Estimates for ideal, clean interfaces

At the surrogate r2SCAN+rVV10 level, a P6₃/mmc Ti₂AlN(101̄0)/P3̄m1 TiS₂(0001) junction (remark: this method failed a lab check: work of separation) shows a work of separation (WoS) of 1.4 J m-2.

At the surrogate r2SCAN+rVV10 level, an I4/mmm Ca₂ZnN₂(001)/Fm3̄m CaS(100) junction shows a work of separation (WoS) of 0.53 J m-2.

According to surrogate r2SCAN+rVV10, a Pm3̄m BaNbO₃(100)/Pm3̄m NbO(100) junction has a work of separation (WoS) of 4.92 J m-2.

At the surrogate r2SCAN+rVV10 level, Pm-3m ScAl3(111) on R-3c GaF3(0001) (remark: this method failed a lab check: work of separation) shows a work of separation (WoS) of 2.28 J m-2.